MnSb2F8 (C2/m) by ML-r²SCAN and r²SCAN+rVV10 -> highest polar longitudinal frequency 573 cm-1
orthorhombic SnHgSrSe4 (Ama2) by ML-r²SCAN and r²SCAN+rVV10 -> highest polar longitudinal frequency 266 cm-1
monoclinic Ga4Ag3ErO12 (P21/m) by ML-r²SCAN+U and PBEsol+U -> highest polar longitudinal frequency 695 cm-1
B1 NaH by ML-DFT (r2SCAN) -> highest polar longitudinal frequency 962 cm-1
monoclinic TiGa4O8 (C2/m) by ML-DFT (r2SCAN) -> highest polar longitudinal frequency 819 cm-1
V8Ni2N2O25 (P1) by ML-DFT (r2SCAN) -> highest polar longitudinal frequency 1414 cm-1
monoclinic Tl2GeSe4 (P21/m) by ML-r²SCAN and r²SCAN+rVV10 -> highest polar longitudinal frequency 319 cm-1
triclinic Mg5CaSb4 (P1) by ML-r²SCAN+rVV10 and r²SCAN -> highest polar longitudinal frequency 286 cm-1
monoclinic MoSbOF9 (P21/c) by ML-r²SCAN+rVV10 and r²SCAN -> highest polar longitudinal frequency 1036 cm-1
tetragonal BiKTe4 (P4/nbm) by ML-r²SCAN and r²SCAN+rVV10 -> highest polar longitudinal frequency 158 cm-1
HfSeSO8 (P21) by ML-DFT (r2SCAN) -> highest polar longitudinal frequency 1233 cm-1
orthorhombic Zn15SrTeS15 (Pmn21) by ML-DFT (r2SCAN) -> highest polar longitudinal frequency 360 cm-1
monoclinic Pb4HgZnI4O4 (C2/m) by ML-DFT (r2SCAN) -> highest polar longitudinal frequency 580 cm-1
hexagonal GaCN2 (P63/mmc) by ML-r²SCAN+U and HSE06 -> highest polar longitudinal frequency 2108 cm-1
orthorhombic MgOBrF (P212121) by ML-DFT (r2SCAN) -> highest polar longitudinal frequency 799 cm-1
triclinic SrPF7 (P-1) by ML-DFT (r2SCAN) -> highest polar longitudinal frequency 955 cm-1
monoclinic BiCsSiS4 (P21/c) by ML-r²SCAN and r²SCAN+rVV10 -> highest polar longitudinal frequency 576 cm-1
orthorhombic In2RbCs2F9 (Pbca) by ML-DFT (r2SCAN) -> highest polar longitudinal frequency 541 cm-1
triclinic Sc3Si4Sb9Te18S10 (P-1) by ML-r²SCAN and r²SCAN+rVV10 -> highest polar longitudinal frequency 525 cm-1
tetragonal ordered AlP0.5As0.5 (I-42d) by ML-r²SCAN and r²SCAN+rVV10 -> highest polar longitudinal frequency 465 cm-1
Ba6Te2O3S (C2/m) by ML-r²SCAN+rVV10 and r²SCAN -> highest polar longitudinal frequency 373 cm-1
monoclinic MnCs3I6 (P21/c) by ML-r²SCAN+U+rVV10 and HSE06 -> highest polar longitudinal frequency 193 cm-1
orthorhombic MnVF5·2H2O (Imma) by ML-r²SCAN+U and HSE06 -> highest polar longitudinal frequency 3721 cm-1
monoclinic GaIn2YS6 (P21/m) by ML-r²SCAN and r²SCAN+rVV10 -> highest polar longitudinal frequency 411 cm-1
BaB2C2 (Pmn21) by ML-DFT (r2SCAN) -> highest polar longitudinal frequency 1208 cm-1
rhombohedral Zn2BeAs12 (R32) by ML-DFT (r2SCAN) -> highest polar longitudinal frequency 460 cm-1
orthorhombic ZnKPO4 (Pna21) by ML-r²SCAN and HSE06 -> highest polar longitudinal frequency 1179 cm-1
CaCuPt2O6 (C2/m) by ML-r²SCAN+U and HSE06 -> highest polar longitudinal frequency 681 cm-1
monoclinic V3SrN8 (C2/m) by ML-PBEsol+U -> highest polar longitudinal frequency 1626 cm-1
Sr2HfSnN4 (P2/m) by ML-DFT (r2SCAN) -> highest polar longitudinal frequency 614 cm-1
monoclinic VBi2RbO6 (Cc) by ML-r²SCAN and r²SCAN+rVV10 -> highest polar longitudinal frequency 913 cm-1
orthorhombic Ca8Sr4C8ICl7O24 (Cmcm) by ML-DFT (r2SCAN) -> highest polar longitudinal frequency 1703 cm-1